Surrogate-model predictions

crystal	theory	remark	result
SmRh(111) (Pm-3m) covered by LiPb(11-20) (R-3m)	ML-estimated r2SCAN+rVV10	-	separation work 1.9 J/m2
Pd(001) on BaO-ended BaSnO3(001) (cubic perovskite structure)	ML-estimated r2SCAN+rVV10	this method failed a lab check: a work of adhesion's change between two substrates	ideal work of separation (W_sep) 1 J/m2
InSe(0001) (P-6m2) covered by K2PdCl6(111) (Fm-3m)	ML-estimated r2SCAN+rVV10	-	separation work 0.2 J/m2
BaS3(101) (P-42_1m) covered by PtCoO2(01-12) (R-3m)	ML-estimated r2SCAN+rVV10	this method failed a lab check: work of separation	separation work 0.9 J/m2
Sc5Si3(10-10) (P6_3/mcm) covered by HfN(100) (Fm-3m)	ML-estimated r2SCAN+rVV10	-	separation work 2.4 J/m2
Im-3m Ta(110) on P4/nmm LaOF(100)	ML-estimated r2SCAN+rVV10	this method failed a lab check: work of separation	separation work 1.4 J/m2
Ti4O5(001) (I4/m) covered by ZrN(100) (Fm-3m)	ML-estimated r2SCAN+rVV10	-	separation work 2.1 J/m2
CoGa3(001) (P4_2/mnm) covered by Cr3C2(001) (Pnma)	ML-estimated r2SCAN+rVV10	-	separation work 3.8 J/m2
NbSi2(0001) (P6_222) covered by NdS(100) (Fm-3m)	ML-estimated r2SCAN+rVV10	-	separation work 1.9 J/m2
SeO2(100) (P4_2/mbc) covered by YH2(111) (Fm-3m)	ML-estimated r2SCAN+rVV10	this method failed a lab check: work of separation	separation work 2.4 J/m2
R-3m GeSb2Te4(0001) on P3121 Se(10-10)	ML-estimated r2SCAN+rVV10	-	separation work 0.2 J/m2
La(0001) (P6_3/mmc) covered by ErMg(110) (Pm-3m)	ML-estimated r2SCAN+rVV10	-	separation work 1.8 J/m2